# Neural-network predictions (not first-principles results)

Ca3Cr3N5 (space group P-1, #2) by ML-PBEsol → Js 0.002 T
CuMn3(AsO4)4 (space group Pm) by ML-r2SCAN+U → Js 0.320 T
La2NiTeO6 (space group R-3, #148) by ML-r2SCAN+U → Js 0.004 T
CuTe (space group P4/nmm, #129) by ML-r2SCAN → Js 0.020 T